tetragonal As3Ca2Rh4Sn (P-4m2) / ML-r²SCAN / volume-normalised absorption cross-section of a small spherical particle in water over 700–1350 nm 5.73 μm²/μm³
cubic AuCa8Ir2K3 (I-43m) / ML-r²SCAN / Debye temp. 168 K